| formula | symmetry | functional | result |
|---|---|---|---|
| Ir$_{4}$Ga$_{2}$Ti$_{2}$Sc | C2/m | ML-r²SCAN | volume-normalized absorption cross section of a small nanosphere in water (400–700 nm) 9.3 μm²/μm³ |
| UY$_{3}$K$_{3}$Te$_{8}$ | R$\bar{3}$m | ML-r2SCAN+rVV10 | estimated energy gap including spin-orbit interaction 0.44 eV |
| NbNi5In4 | P4/mmm | ML-r²SCAN | ρ$_{calc}$ 9.4 g/cc |
| FInO4Se | #12 | ML-r²SCAN | electron polaron binding energy E$_{p}$ 134 meV |
| Ba2V5Zn5Cu | P1 | ML-r²SCAN | intensity reflection coefficient at 450 nm 52.1 % |
| Hf3TiNi12 | P4/mmm | ML-r²SCAN | lightness (L*) 83.6 |
| Sr$_{2}$PdO$_{3}$ (001) on ZrSe$_{3}$ (001) | - | ML-r2SCAN+rVV10 | interfacial dipole energy -2.21 eV |
| InAgSc$_{4}$ | C2/m | ML-r²SCAN | cohesive energy E$_{c}$ 3.82 eV/atom |